Approximate values: calculated results with some random noise added.

Question: For phosphorene on PtO2 (remark: this method failed a lab check: barrier for holes), what is the VBM of PtO2 relative to phosphorene in approximate r2SCAN+rVV10 with HSE06 band edges? Answer: -2.43 eV.
This section concerns YOBr on WS2 (remark: this method failed a lab check: barrier for holes), whose VBM of WS2 relative to YOBr in approximate r2SCAN+rVV10 with HSE06 band edges is about 2.17 eV.
The VBM of phosphorene relative to SnO obtained with approximate r2SCAN+rVV10 with HSE06 band edges for monolayer tin monoxide stacked on monolayer phosphorene (remark: this method failed a lab check: barrier for holes) is 0.54 eV.
We consider monolayer HfSeS stacked on monolayer HfSSe (remark: this method failed a lab check: barrier for holes), for which the approximate r2SCAN+rVV10 with HSE06 band edges VBM of HfSSe relative to HfSeS is 0.15 eV.
When monolayer germanium monosulfide stacked on monolayer palladium disulfide (remark: this method failed a lab check: barrier for holes) is treated with approximate r2SCAN+rVV10 with HSE06 band edges, the VBM of PdS2 relative to GeS is about -0.43 eV.
Note that the approximate r2SCAN+rVV10 with HSE06 band edges VBM of PtSe2 relative to CdI2 for monolayer cadmium iodide stacked on monolayer platinum diselenide (remark: this method failed a lab check: barrier for holes) is about 1.30 eV.
The approximate r2SCAN+rVV10 with HSE06 band edges number for the VBM of WSi2N4 relative to ZrNBr of monolayer zirconium nitride bromide stacked on monolayer WSi2N4 (remark: this method failed a lab check: barrier for holes) is 0.9 eV.
Question: For monolayer tungsten ditelluride stacked on monolayer platinum disulfide (remark: this method failed a lab check: barrier for holes), what is the VBM of PtS2 relative to WTe2 in approximate r2SCAN+rVV10 with HSE06 band edges? Answer: about -2.0 eV.
The predicted VBM of MoTeSe relative to Mo0.75W0.25S2 for monolayer MoxW1−xS2 (x = 0.75) stacked on monolayer MoTeSe (remark: this method failed a lab check: barrier for holes), using approximate r2SCAN+rVV10 with HSE06 band edges, is about 0.1 eV.
With approximate r2SCAN+rVV10 with HSE06 band edges, the VBM of HfNBr relative to SnSe2 for SnSe2 on HfNBr (remark: this method failed a lab check: barrier for holes) is about -0.55 eV.
The approximate r2SCAN+rVV10 with HSE06 band edges result for the VBM of HgI2 relative to MoTeS of MoTeS on HgI2 (remark: this method failed a lab check: barrier for holes) is about -0.9 eV.
Note that the approximate r2SCAN+rVV10 with HSE06 band edges VBM of Bi2Te2S relative to HfSSe for HfSSe on Bi2Te2S (remark: this method failed a lab check: barrier for holes) is 0.39 eV.
We report the approximate r2SCAN+rVV10 with HSE06 band edges VBM of PdS2 relative to InOCl for monolayer indium oxychloride stacked on monolayer palladium disulfide (remark: this method failed a lab check: barrier for holes) as 2.83 eV.
Entry for monolayer hafnium trisulfide stacked on monolayer indium monoselenide (remark: this method failed a lab check: barrier for holes): approximate r2SCAN+rVV10 with HSE06 band edges VBM of InSe relative to HfS3 = -0.33 eV.
In the case of monolayer WSi2N4 stacked on monolayer In2Se3-oct (remark: this method failed a lab check: barrier for holes), the VBM of In2Se3-oct relative to WSi2N4 from approximate r2SCAN+rVV10 with HSE06 band edges is -0.7 eV.
Using approximate r2SCAN+rVV10 with HSE06 band edges, we find that the VBM of WSi2N4 relative to ZrNBr for monolayer zirconium nitride bromide stacked on monolayer WSi2N4 (remark: this method failed a lab check: barrier for holes) is about 1.50 eV.
